Machine-learning estimates for possibly hypothetical materials (not first-principles results).

Calculations on CsKNpO4 (space group P21/m, no. 11) with ML-r2SCAN shifted to the HSE06 gap yield an absorption threshold for vertical transitions at α = 10 μm⁻¹ of 4.55 eV.
With ML-r2SCAN+U shifted to the HSE06 gap, we obtain for Sm2Gd2Cu2TiO10 (space group P21, no. 4) an absorption threshold for vertical transitions at α = 10 μm⁻¹ of 3.72 eV.
With ML-r2SCAN+U shifted to the HSE06 gap, we obtain for ZnMnHgO4 (space group C2/c, no. 15) an absorption threshold for vertical transitions at α = 10 μm⁻¹ of 3.15 eV.
Calculations on Mn2Sb3MoP12Pd6O48 (space group P1, no. 1) with ML-r2SCAN+U shifted to the HSE06 gap yield an absorption threshold for vertical transitions at α = 10 μm⁻¹ of 2.01 eV.
With ML-r2SCAN shifted to the HSE06 gap, we obtain for Li4SrCu3F12 (space group Im-3, no. 204) an absorption threshold for vertical transitions at α = 10 μm⁻¹ of 7.48 eV.
Calculations on CaCl3 (space group R-3m) with ML-r2SCAN shifted to the HSE06 gap yield an absorption threshold for vertical transitions at α = 10 μm⁻¹ of 4.21 eV.
Calculations on ordered ZnTe0.2Se0.8 (space group P3m1, no. 156) with ML-r2SCAN+rVV10 shifted to the HSE06 gap yield an absorption threshold for vertical transitions at α = 10 μm⁻¹ of 3.78 eV.
With ML-r2SCAN shifted to the HSE06 gap, we obtain for TlYMo2O8 (space group Pnma, no. 62) an absorption threshold for vertical transitions at α = 10 μm⁻¹ of 5.02 eV.
With ML-r2SCAN+rVV10 shifted to the HSE06 gap, we obtain for La3BiSe3 (space group R3c, no. 161) an absorption threshold for vertical transitions at α = 10 μm⁻¹ of 1.70 eV.
Calculations on Y2Mg2O5 (space group Pnnm, no. 58) with ML-r2SCAN shifted to the HSE06 gap yield an absorption threshold for vertical transitions at α = 10 μm⁻¹ of 6.48 eV.
Calculations on C8H3NOS2 (space group R3m, no. 160) with ML-r2SCAN+rVV10 shifted to the HSE06 gap yield an absorption threshold for vertical transitions at α = 10 μm⁻¹ of 3.34 eV.
With ML-r2SCAN shifted to the HSE06 gap, we obtain for CdMgO2 (space group I4/mmm) an absorption threshold for vertical transitions at α = 10 μm⁻¹ of 3.94 eV.
With ML-r2SCAN+rVV10 shifted to the HSE06 gap, we obtain for SrCoSbI (space group R-3m) an absorption threshold for vertical transitions at α = 10 μm⁻¹ of 1.49 eV.
With ML-r2SCAN shifted to the HSE06 gap, we obtain for Ca3TiSi2O9 (space group P21/c) an absorption threshold for vertical transitions at α = 10 μm⁻¹ of 5.36 eV.
Calculations on Pb2VO2(AsO3)2Cl (space group P21, no. 4) with ML-r2SCAN shifted to the HSE06 gap yield an absorption threshold for vertical transitions at α = 10 μm⁻¹ of 4.88 eV.
Calculations on SrMnIn2O6 (space group P21/c, no. 14) with ML-r2SCAN+U shifted to the HSE06 gap yield an absorption threshold for vertical transitions at α = 10 μm⁻¹ of 3.77 eV.